Machine-learning estimates, not calculations

Crystal  Symmetry  Case  Theory  Remark  Result
rutile TiO2  P42/mnm  nearest-neighbor pair of a H interstitial and P on the O site  ML-predicted HSE06  shallow levels aren't counted  +8/+6 level relative to the VBM 1.28 eV
alpha-quartz SiO2  P3221  As substituting for O and the H interstitial on neighbouring sites  ML-predicted HSE06  shallow levels aren't counted  thermodynamic charge transition level (+3/+2) from the valence band 0.35 eV
3C-SiC  -  As_Si–V_Si pair carrying total charge -2  ML-predicted HSE06  -  migration enthalpy 3.38 eV
zinc-blende GaAs  -  Ag_Ga-La_Ga complex  surrogate HSE06  -  binding energy for Ag_Ga(0) + La_Ga(0) → Ag_Ga–La_Ga(0) 0.17 eV